Rough figures, taken from calculations and perturbed at random.

Approximate PBE0 binding energy (positive if they attract) (Sn_Si(0) + Cu_i(+1) → Sn_Si–Cu_i(+1)) for Cu at an interstitial site next to a Sn-for-Si substitution (Cu$_{\mathrm{i}}$–Sn$_{\mathrm{Si}}$) in alpha-quartz SiO$_2$: 0.21 eV.
Property: binding energy (positive if they attract) (N_C(+1) + O_i(0) → N_C–O_i(+1)); system: O at an interstitial site next to a N-for-C substitution (O$_{\mathrm{i}}$–N$_{\mathrm{C}}$) in 4H-SiC; approximate HSE06 value: about 0.5 eV.
Checked the approximate HSE06 binding energy (positive if they attract) (Fermi level at the conduction band's bottom) for a Nb-for-Mo substitution next to a N-for-S substitution (Nb$_{\mathrm{Mo}}$–N$_{\mathrm{S}}$) in 2H-MoS$_2$ (P6$_3$/mmc, #194) and got -0.7 eV.
Evaluating the binding energy (positive if they attract) (Fermi level at mid-gap) for an In-for-Ga substitution next to an In-for-Ga substitution (In$_{\mathrm{Ga}}$–In$_{\mathrm{Ga}}$) in cubic GaAs with approximate HSE06 gives about 0.0 eV.
Estimated binding energy (positive if they attract) (O_N(+1) + F_i(-1) → O_N–F_i(0)) for O on N's site next to interstitial F in wurtzite GaN (P63mc) (remark: F_i can rearrange into a lower defect) (approximate HSE06): 0.91 eV.
With exchange and correlation described by approximate HSE06, the binding energy (positive if they attract) (Fermi level at the conduction band's bottom) for a missing Zn atom next to a Cl-for-O substitution (V$_{\mathrm{Zn}}$–Cl$_{\mathrm{O}}$) in zincite (ZnO) is 1.89 eV.
Evaluating the binding energy (positive if they attract) (Ti_Hf(0) + Y_Hf(-1) → Ti_Hf–Y_Hf(-1)) for an Y-for-Hf substitution next to a Ti-for-Hf substitution (Y$_{\mathrm{Hf}}$–Ti$_{\mathrm{Hf}}$) in Hf1 O2 (Pca2$_1$, #29) with approximate HSE06 gives 0.14 eV.
The value we adopt for the approximate HSE06 binding energy (positive if they attract) (F_O(-1) + P_Ge(+1) → F_O–P_Ge(0)) of a P-for-Ge substitution next to a F-for-O substitution (P$_{\mathrm{Ge}}$–F$_{\mathrm{O}}$) in quartz-type GeO$_2$ (remark: F_O–P_Ge(0) has rearranged away from the named sites) is about 0.4 eV.
The short answer is that the approximate HSE06 binding energy (positive if they attract) (Pt_Si(-1) + S_Si(+1) → Pt_Si–S_Si(0)) for S on a lattice site next to Pt on a lattice site (S$_{\mathrm{Si}}$–Pt$_{\mathrm{Si}}$) in c-Si is about 1.68 eV.
For the binding energy (positive if they attract) (C_Si(-2) + v_N(-1) → C_Si–v_N(-3)) of a missing N atom next to a C-for-Si substitution (V$_{\mathrm{N}}$–C$_{\mathrm{Si}}$) in beta-Si$_3$N$_4$ (P6$_3$/m, #176) (remark: C_Si–v_N(-3) can rearrange into a lower defect; C_Si–v_N can rearrange into a lower defect), approximate PBE0 yields about 1.57 eV.
As for H at an interstitial site next to an O-for-N substitution (H$_{\mathrm{i}}$–O$_{\mathrm{N}}$) in zincblende BN, the binding energy (positive if they attract) (Fermi level at the conduction band's bottom) with approximate HSE06 comes out at about 1.98 eV.
Note that the approximate r2SCAN binding energy (positive if they attract) (Li_Ga(-2) + Sc_Ga(0) → Li_Ga–Sc_Ga(-2)) for a Sc-for-Ga substitution next to a Li-for-Ga substitution (Sc$_{\mathrm{Ga}}$–Li$_{\mathrm{Ga}}$) in alpha-GaN is 0.25 eV.
Based on approximate r2SCAN, the binding energy (positive if they attract) (F_O(+1) + Zr_Hf(0) → F_O–Zr_Hf(+1)) for a Zr-for-Hf substitution next to a F-for-O substitution (Zr$_{\mathrm{Hf}}$–F$_{\mathrm{O}}$) in monoclinic HfO$_2$ is estimated at about 0.16 eV.
In the case of B on Si's site next to C on Si's site in β-Si3N4 (P63/m), the binding energy (positive if they attract) (B_Si(0) + C_Si(0) → B_Si–C_Si(0)) from approximate r2SCAN is 0.95 eV.
The predicted binding energy (positive if they attract) (Ca_Y(-1) + H_i(-1) → Ca_Y–H_i(-2)) for H at an interstitial site next to a Ca-for-Y substitution (H$_{\mathrm{i}}$–Ca$_{\mathrm{Y}}$) in cubic Y$_2$O$_3$ (Ia$\bar{3}$, #206), using approximate HSE06, is about -0.3 eV.
The binding energy (positive if they attract) (N_O(+2) + Si_Sc(+1) → N_O–Si_Sc(+3)) for a Si-for-Sc substitution next to a N-for-O substitution (Si$_{\mathrm{Sc}}$–N$_{\mathrm{O}}$) in C-type Sc$_2$O$_3$, according to approximate HSE06, is 0.89 eV.
Going by approximate HSE06, the binding energy (positive if they attract) (Fermi level at the conduction band's bottom) for B on C's site next to interstitial H in C (Fd-3m) should be -1.1 eV.
Result for a Sr-for-Hf substitution next to a N-for-O substitution (Sr$_{\mathrm{Hf}}$–N$_{\mathrm{O}}$) in ferroelectric orthorhombic HfO$_2$, approximate PBE0 level, binding energy (positive if they attract) (N_O(+2) + Sr_Hf(-2) → N_O–Sr_Hf(0)): about 1.16 eV.
